# Properties predicted by machine learning (not simulated directly)

| Formula | Symmetry | Functional | Incompressibility [GPa] |
|---|---|---|---|
| Ba₂AuSn₇ | P4mm, tetragonal | ML-r²SCAN | 47.1 |